monoclinic CaMg<sub>3</sub>Sn<sub>4</sub>O<sub>12</sub> in P2/c was studied in ML-r2SCAN meta-GGA, where its bulk modulus equals 152 GPa. Within ML-HSE06 + SOC, the interface of In<sub>0.1875</sub>Al<sub>0.6875</sub>Ga<sub>0.125</sub>As<sub>0.3125</sub>P<sub>0.6875</sub> with In, (110) orientation, at the in-plane lattice constant of Ge (remark: this method failed a lab check) is found to have a conduction band offset (In relative to In<sub>0.1875</sub>Al<sub>0.6875</sub>Ga<sub>0.125</sub>As<sub>0.3125</sub>P<sub>0.6875</sub>) of -0.4 eV. Migration of the Sr interstitial in cubic Sr<sub>6</sub>SiO<sub>8</sub> in Fm-3m (ion charge: 2, path: the easiest) was studied in ML-r2SCAN on a learned potential's paths, where its migration barrier equals 2.0 eV. a-Sn<sub>0.53</sub>Zn<sub>0.29</sub>Ta<sub>0.15</sub>Ga<sub>0.03</sub>O<sub>1.77</sub> was studied in ML-r2SCAN+rVV10 (remark: a learned potential made the glass), where its modulus of elasticity in tension equals 116 GPa. Pr2In5Cu2Ge5 in Cm was studied in ML-r2SCAN meta-GGA, where its modulus of rigidity equals 31 GPa. orthorhombic ordered Al<sub>2</sub>Se<sub>1.5</sub>S<sub>1.5</sub> in Pmc2<sub>1</sub> was studied in ML-HSE06 hybrid DFT, where its predicted VBM–CBM gap equals 3.2 eV. triclinic La<sub>5</sub>GaGe<sub>2</sub>Se<sub>13</sub> in P-1 was studied in ML-r2SCAN+rVV10, where its modulus of rigidity equals 23 GPa. Within ML-r2SCAN+rVV10, AuF4 in I4/mmm is found to have an effective mass of electrons of 1.2 m₀.